Estimated by a model fitted to DFT

AgMg(110) on Mo2N(101) (anti-anatase structure) was studied in ML-estimated r²SCAN+rVV10 (remark: this method has passed no lab check, and failed one on pairs that react), where its reversible work per unit area to separate the interface into two free surfaces equals 2.72 J/m^2.
Within ML-estimated r²SCAN+rVV10, Hf(10-10) deposited on MgTiO3(01-12) (remark: this method failed a lab check: work of separation) is found to have a work per unit area to separate the interface into two free surfaces of 2.59 J/m^2.
CoAl(110)/BaO-terminated BaZrO3(001) was studied in ML-estimated r²SCAN+rVV10 (remark: this method failed a lab check: a work of adhesion's change between two substrates), where its reversible work per unit area to separate the interface into two free surfaces equals 0.83 J/m^2.
Within ML-estimated r²SCAN+rVV10, SrGa4(112) deposited on AuI(001) (remark: this method failed a lab check: work of separation) is found to have a work per unit area to separate the interface into two free surfaces of 0.37 J/m^2.